Estimates, from a fitted model

For each compound: ML-estimated dielectric constant; ML-estimated band gap [eV]; ML-estimated enthalpy of formation [eV per atom]; ML-estimated Debye temperature Θ_D [K]
EuInO₃ 17.2, 3.2, -2.72, 405
V₀.₉₆P₀.₀₄O₁.₀₁ 14.6, 0.22, -2.30, 616
Sr4MnS6 11.4, 2.3, -2.02, 279
DyAgMo2S8 [C2/m] 13.2, 1.5, -0.85, 241
Li₃CuPCO₇ 6.3, 3.6, -2.11, 488
monoclinic Gd₂MnMgO₆ [P2₁/c, no. 14] 19.2, 2.6, -3.18, 480
NdSm₂HSe₂O₁₁ 12.0, 4.7, -2.38, 367
Mg₃SnCl₈ 9.8, 4.8, -1.88, 234
K₁.₄₉Li₀.₅₁MgC₂O₆ 6.1, 6.6, -2.16, 462
MgSe₄W 16.4, 1.1, -0.66, 202
DyHfTaO₆ 23.1, 4.4, -3.61, 431
Mg₀.₈₈Fe₀.₁₂O 10.6, 3.9, -2.88, 836
Co₄Te₆H₂S₂O₂₃ 11.0, 3.5, -1.29, 315
KBi2Sb3O11 19.4, 3.2, -1.62, 384
LiCoVO₄ (lithium cobalt vanadate) 10.8, 2.1, -2.16, 520
ZnAlSiO₄(OH) 7.5, 6.5, -2.64, 615